Surrogate-model predictions

[ML-r2SCAN+rVV10] cubic BaF2(111)/rhombohedral RbLaSe2(0001) junction: interface separation energy = 0.19 J/m2
[ML-r2SCAN+rVV10] monoclinic NbTe2(10-1)/rock-salt KI(100) junction (remark: this method failed a lab check: work of separation): interface separation energy = 0.21 J/m2